{"formula": "Ba₃TiVBiO₉", "sg": "Pmc2₁", "xc": "ML-r2SCAN+U", "remark": "without LO-TO splitting", "ω_max(Γ) [1/cm]": 905}
{"formula": "SrCaAg₂As₂", "sg": "P-3m1", "xc": "ML-r²SCAN", "remark": "without LO-TO splitting", "ω_max(Γ) [1/cm]": 200}
{"formula": "KAsSe₃", "sg": "C2/m", "xc": "ML-r2SCAN+rVV10", "remark": "without LO-TO splitting", "ω_max(Γ) [1/cm]": 311}
{"formula": "TcCo2Zn", "sg": "I4/mmm", "xc": "ML-r²SCAN", "remark": "without LO-TO splitting", "ω_max(Γ) [1/cm]": 267}
{"formula": "Zr₃MoN₆", "sg": "Ia-3", "xc": "ML-r2SCAN+rVV10", "remark": "without LO-TO splitting", "ω_max(Γ) [1/cm]": 763}
{"formula": "InITe₃", "sg": "P-31m", "xc": "ML-r2SCAN+rVV10", "remark": "without LO-TO splitting", "ω_max(Γ) [1/cm]": 172}
{"formula": "Ba₃Tb₁₄Te₁₈Se₆", "sg": "C2/c", "xc": "ML-r2SCAN+rVV10", "remark": "without LO-TO splitting", "ω_max(Γ) [1/cm]": 195}
{"formula": "Ba2AlIrSe5", "sg": "Cmc21", "xc": "ML-r2SCAN+rVV10", "remark": "without LO-TO splitting", "ω_max(Γ) [1/cm]": 407}
{"formula": "AlInPt₂", "sg": "P-1", "xc": "ML-r²SCAN", "remark": "without LO-TO splitting", "ω_max(Γ) [1/cm]": 321}
{"formula": "ScV₂Rh₄", "sg": "I4/mmm", "xc": "ML-r²SCAN", "remark": "without LO-TO splitting", "ω_max(Γ) [1/cm]": 292}
{"formula": "Cs₆Li₂In₆Si₇O₂₆", "sg": "P1", "xc": "ML-r²SCAN", "remark": "without LO-TO splitting", "ω_max(Γ) [1/cm]": 1070}
{"formula": "Rb₃MoO(SH)S₃", "sg": "Pmn2₁", "xc": "ML-r2SCAN+rVV10", "remark": "without LO-TO splitting", "ω_max(Γ) [1/cm]": 2790}